Machine-learning estimates, not calculations

When Cmcm NiB(111) on Immm LiC(011) is calculated with ML-estimated r²SCAN+rVV10 (remark: this method failed a lab check: work of separation), the work of interfacial separation is 1.02 J m⁻².

When Pnma MoGe2(100) on I-42d MgSiAs2(110) is calculated with ML-estimated r²SCAN+rVV10 (remark: this method failed a lab check: work of separation), the work of interfacial separation is 1.48 J m⁻².

When TiSi2 (010) [Fddd] on Ti (10-10) [P63/mmc] is calculated with ML-estimated r²SCAN+rVV10, the work of interfacial separation is 4.34 J m⁻².

We ran ML-estimated r²SCAN+rVV10 on Al (111) [Fm-3m] on PrHg (111) [Pm-3m] and found that its work of interfacial separation is 1.91 J m⁻².

When W (100) [Im-3m] on LaCuO2 (11-20) [R-3m] is calculated with ML-estimated r²SCAN+rVV10 (remark: this method failed a lab check: work of separation), the work of interfacial separation is 2.38 J m⁻².

When LaNi2 (110) [Fd-3m] on YbIn (100) [Pm-3m] is calculated with ML-estimated r²SCAN+rVV10, the work of interfacial separation is 2.53 J m⁻².

We ran ML-estimated r²SCAN+rVV10 on MgF2 (100) [P42/mnm] on PbSb2O6 (10-11) [P-31m] and found that its work of interfacial separation is 0.66 J m⁻².

When the Zr (0001)/BaF2 (111) (fluorite structure) interface is calculated with ML-estimated r²SCAN+rVV10 (remark: this method failed a lab check: a work of adhesion's change between two substrates), the work of separation (WoS) is 0.86 J m⁻².

We ran ML-estimated r²SCAN+rVV10 on MoS2 (0001) [R3m] on CuAlO2 (10-10) [P63/mmc] and found that its work of interfacial separation is 0.38 J m⁻².

We ran ML-estimated r²SCAN+rVV10 on InBO3 (10-11) [R-3c] on ZnSiN2 (010) [Pna21] and found that its work of interfacial separation is 1.71 J m⁻².

When Co (0001) [P63/mmc] on TaRuSb (110) [F-43m] is calculated with ML-estimated r²SCAN+rVV10 (remark: this method failed a lab check: work of separation), the work of interfacial separation is 3.81 J m⁻².

When RbSmO2 (0001) [R-3m] on Cs2GeF6 (111) [Fm-3m] is calculated with ML-estimated r²SCAN+rVV10, the work of interfacial separation is 0.31 J m⁻².

When Ti2AlC (0001) [P63/mmc] on ScSe (100) [Fm-3m] is calculated with ML-estimated r²SCAN+rVV10, the work of interfacial separation is 2.51 J m⁻².

We ran ML-estimated r²SCAN+rVV10 on Pm-3m CoGa(111) on R-3m RbHoSe2(0001) (remark: this method failed a lab check: work of separation) and found that its work of interfacial separation is 0.49 J m⁻².

When Ag(111) on In2O3(01−12) (corundum structure) is calculated with ML-estimated r²SCAN+rVV10 (remark: this method failed a lab check: a work of adhesion's change between two substrates), the work of separation (WoS) is 1.3 J m⁻².

We ran ML-estimated r²SCAN+rVV10 on the Pd (111)/N-terminated TaN (0001) (tungsten carbide structure) interface (remark: this method has passed no lab check, and failed one on pairs that react) and found that its work of separation (WoS) is 2.51 J m⁻².

We ran ML-estimated r²SCAN+rVV10 on R-3m Sb2Te2Se(0001) on P4/mmm K2PdCl4(100) and found that its work of interfacial separation is 0.16 J m⁻².

We ran ML-estimated r²SCAN+rVV10 on Fd-3m ScNi2(110) on I4/mmm ZrH2(101) and found that its work of interfacial separation is 2.94 J m⁻².

When Ag3PS4 (100) [Pmn21] on BaH2 (001) [Pnma] is calculated with ML-estimated r²SCAN+rVV10, the work of interfacial separation is 1.12 J m⁻².

We ran ML-estimated r²SCAN+rVV10 on ZnAl2Te4 (100) [I-4] on InGaO3 (11-20) [P63/mmc] and found that its work of interfacial separation is 0.65 J m⁻².

We ran ML-estimated r²SCAN+rVV10 on P4/mmm FeNi(101) on F-43m BAs(111)B (remark: this method failed a lab check: work of separation) and found that its work of interfacial separation is 2.85 J m⁻².

We ran ML-estimated r²SCAN+rVV10 on ZrOS (100) [P213] on TiPtSn (100) [F-43m] and found that its work of interfacial separation is 1.52 J m⁻².

When the Zn (0001)/ZrO2 (111) (baddeleyite structure) interface is calculated with ML-estimated r²SCAN+rVV10 (remark: this method failed a lab check: a work of adhesion's change between two substrates), the work of separation (WoS) is 0.75 J m⁻².

When Fm-3m Ir(111) on Cmcm FeAl6(111) is calculated with ML-estimated r²SCAN+rVV10, the work of interfacial separation is 4.96 J m⁻².

When GdSb (100) [Fm-3m] on LaTe (100) [Fm-3m] is calculated with ML-estimated r²SCAN+rVV10, the work of interfacial separation is 1.47 J m⁻².

When V3Sb (110) [Pm-3n] on Hf (0001) [P63/mmc] is calculated with ML-estimated r²SCAN+rVV10, the work of interfacial separation is 4.28 J m⁻².

We ran ML-estimated r²SCAN+rVV10 on CoGe2 (110) [Cmce] on TaB2 (0001) [P6/mmm] and found that its work of interfacial separation is 4.49 J m⁻².

When I4/m Nb21S8(100) on P-6m2 MoP(10-11) is calculated with ML-estimated r²SCAN+rVV10, the work of interfacial separation is 3.78 J m⁻².

When VNi3 (112) [I4/mmm] on LiC (101) [Immm] is calculated with ML-estimated r²SCAN+rVV10 (remark: this method failed a lab check: work of separation), the work of interfacial separation is 1.85 J m⁻².

We ran ML-estimated r²SCAN+rVV10 on Si (111) [Fd-3m] on PbTiO3 (100) [Pm-3m] and found that its work of interfacial separation is 1.71 J m⁻².

When AgAlTe2 (101) [I-42d] on GeTe (111) [Fm-3m] is calculated with ML-estimated r²SCAN+rVV10, the work of interfacial separation is 0.46 J m⁻².

We ran ML-estimated r²SCAN+rVV10 on CuTe (001) [Pmmn] on BaO (100) [Fm-3m] (remark: this method failed a lab check: work of separation) and found that its work of interfacial separation is 0.34 J m⁻².